{"compound": "SrLaMgAl2Si3O12(OH)", "space_group": "P21/m", "system": "at 300 K", "method": "ML-r2SCAN", "phonon thermal conductivity parallel to c [W/m·K]": 2.62}
{"compound": "SrTi4Fe5", "space_group": "P4/mmm, No. 123", "method": "ML-r2SCAN", "Im ε_inter at ħω = 1 eV": 31.6}
{"compound": "SrGe3", "space_group": "P63/mmc, No. 194", "method": "ML-r2SCAN", "ratio of bulk to shear moduli (K/G)": 2.12}
{"compound": "MgMnTiSe4", "space_group": "Imma, No. 74", "method": "ML-r2SCAN", "Debye temperature from the mean phonon frequency [K]": 295}
{"compound": "Mn2Au2O5", "space_group": "P2/m, No. 10", "method": "ML-r²SCAN+U", "Im ε_inter at ħω = 2 eV": 4.66}
{"compound": "PbThF6", "space_group": "P2/c, No. 13", "method": "ML-r²SCAN shifted to the HSE06 gap+SOC", "birefringence Δn at long wavelengths": 0.0204}
{"compound": "YIn3C3", "space_group": "P63/mmc", "method": "ML-HSE06", "index of refraction (n)": 3.29}
{"compound": "SrFe2(As2O7)I2", "space_group": "P21/c", "method": "ML-r²SCAN+U", "specific heat c_v at 298 K [J/(g K)]": 0.394}